Neural-network predictions for materials that may not exist (not calculations):

MoGaNi [Cmcm] was studied in ML-DFT (r2SCAN), where its interband ε_2 at 1.5 eV equals 29.0.
Nb4Zn4Ni5IrPd [P4/mmm] was studied in ML-DFT (r2SCAN), where its interband ε_2 at 1.5 eV equals 32.8.
BaY2Zn3 [P4/mmm] was studied in ML-DFT (r2SCAN), where its interband ε_2 at 1.5 eV equals 17.0.
Within ML-DFT (r2SCAN), WMo2Ge [I-4] is found to have an interband ε_2 at 1.5 eV of 32.4.
ordered GaSb0.75As0.25 [P-43m] was studied in ML-r2SCAN+rVV10, where its interband ε_2 at 1.5 eV equals 5.54.
Within ML-DFT (r2SCAN), HfIrAuLa [I-4m2] is found to have an interband ε_2 at 1.5 eV of 19.1.
La5SbS4 [Immm] was studied in ML-DFT (r2SCAN), where its interband ε_2 at 1.5 eV equals 2.12.
Within ML-DFT (r2SCAN), Mg4Zn3GaAg4Pt4 [Pm] is found to have an interband ε_2 at 1.5 eV of 16.5.